ML-r2SCAN meta-GGA predicts that PrCuAu (I4mm) has a ρ·λ of 14.4 ×10⁻¹⁶ Ω m².